Ga2VMoO6 (space group C2/c), (100) surface by ML-r2SCAN+U => E_surf 1.34 J/m²
rubidium scandium niobium oxide (RbSc2NbO6) (space group R-3), (0001) face by ML-DFT (r2SCAN) => ionization potential 4.50 eV
P-3m1 SrZn2P2(0001) with an I-42m Cu2CdGeTe4(001) overlayer by ML-r2SCAN+rVV10 with HSE06 band edges => valence band offset E_v(Cu2CdGeTe4) − E_v(SrZn2P2) -0.08 eV
foordite (SnNb2O6), (100) face, from the bulk band edges by ML-DFT (r2SCAN) => ionization potential 5.26 eV
titanium palladium oxide (TiPd7O16) (space group Immm), (001) face by ML-DFT (r2SCAN) => ionization potential 6.85 eV
AuCAs (space group P2/m) by ML-DFT (r2SCAN) => electron-phonon resistivity at 300 K 17.2 uOhm cm
P-3m1 Co2AlSi2(11-20) on Fd-3m C(100), fit 2 by ML-r2SCAN+rVV10 with HSE06 band edges (remark: this method failed a lab check) => n-type Schottky barrier 4.44 eV
barium aluminum nitride (Ba3AlN3) (space group P21/c), (001) face by ML-DFT (r2SCAN) => E_surf 0.53 J/m²
PtSi7O16 (space group C2) by ML-DD-r2SCANH with spin-orbit coupling => predicted energy gap 5.70 eV
Ge15As10Sb10Se65 glass by ML-r2SCAN+D3 (remark: a learned potential made the glass) => energy of formation per atom -0.14 eV per atom
STe (space group R3m) by ML-GW (G₀W₀@HSE06) => predicted energy gap 1.26 eV
intermetallic YSn3 (space group Pmmn), (001) face by ML-RPBE => oxygen adsorption energy calculated with the RPBE functional -0.43 eV
promethium tin silicide (PmSn2Si2) (space group P-3m1) by ML-DFT (r2SCAN) => electron-phonon resistivity at 300 K 22.9 uOhm cm
lanthanum manganese iron selenide (La3MnFeSe7) (space group P63), (11-20) face, from the bulk band edges by ML-DFT (r2SCAN) => ionization potential 3.99 eV
film of AuIn2 on diamond(110) by ML-DFT (r2SCAN) => interfacial energy per unit area (γ_int) 4.50 J/m²
YAlO3(010) with a Co(0001) overlayer by ML-r2SCAN+rVV10 (remark: this method failed a lab check) => interface separation energy 2.12 J/m²
intermetallic HfCaIr2 (space group Fm-3m) by ML-DFT (r2SCAN) => bulk elastic modulus 159 GPa
Al-terminated LiAlO2(101) with a Pd(001) overlayer by ML-r2SCAN+rVV10 (remark: this method failed a lab check) => interface separation energy 1.48 J/m²
Sr4Te2SeS (space group P2/m) by ML-r2SCAN+rVV10 => modulus of elasticity in shear 27.9 GPa
Be2SnGeP4 (space group I-4) by ML-hybrid DFT (HSE06) => electronic part of the relative permittivity (ε_el) 9.3
Zr3Si (space group I-4), (001) surface by ML-DFT (r2SCAN) => E_surf 1.92 J/m²
Al0.125Ga0.875As/Si0.125Ge0.875 on GaAs(001) by ML-HSE06 + spin-orbit coupling (remark: this method failed a lab check) => valence band offset E_v(Al0.125Ga0.875As) − E_v(Si0.125Ge0.875) -0.56 eV
tantalum rhenium boride (TaReB4) (space group P-6m2), (21-30) face by ML-DFT (r2SCAN) => E_surf 3.36 J/m²
MgTe/Zn0.375Cd0.625Te on CdTe(110) by ML-HSE06 + spin-orbit coupling (remark: this method failed a lab check) => conduction band offset E_c(Zn0.375Cd0.625Te) − E_c(MgTe) -0.93 eV
Hf2(SnN2)N2 (space group P-3m1), (01-11) face by ML-r2SCAN+rVV10 => E_surf 1.48 J/m²
ytterbium vanadium nitride (YbVN2) (space group R-3m) by ML-DFT (r2SCAN) => predicted energy gap 0.00 eV
intermetallic Y3GaAl2 (space group C2/m), (10-1) face by ML-DFT (r2SCAN) => work function Φ 3.25 eV
Si0.6Mg0.25Sc0.15O1.137N0.359 glass by ML-DFT (r2SCAN) (remark: a learned potential made the glass) => predicted band gap including tail states 3.34 eV
LaAu9Zn3 (space group C2/m) by ML-DFT (r2SCAN) => bulk elastic modulus 122 GPa
Ti2W3N2O14 (space group Pbcn) by ML-r2SCAN+U and HSE06 => electronic part of the relative permittivity (ε_el) 4.01
TlSbS2 (space group Fd-3m), (100) surface by ML-RPBE => chlorine adsorption energy calculated with the RPBE functional 0.16 eV
largely disordered Tc3Zr/amorphous HfO2 interface, with 4.5 O/nm² at the interface by ML-DFT (r2SCAN) (remark: a learned potential made the glass) => unrelaxed W_sep 3.67 J/m²